A fitted model's guesses for known or invented materials.

Q: What does ML-DFT-r2SCAN give for La$_2$Mn$_2$N$_5$ (I4/mmm)?
A: The formation energy is -0.94 eV per atom.

Task: estimate the ML-r2SCAN+U result for Mn$_2$Sb$_3$As$_3$O$_{18}$ (C222$_1$).
Answer: formation energy -1.54 eV per atom

Task: estimate the ML-rev-vdW-DF2 result for Rb$_3$LiYFe$_3$Te$_8$ (I$\bar{4}$m2).
Answer: formation energy -0.65 eV per atom

Q: What does ML-DFT-r2SCAN give for PuTa2Si6N12 (C2221)?
A: The formation energy is -1.26 eV per atom.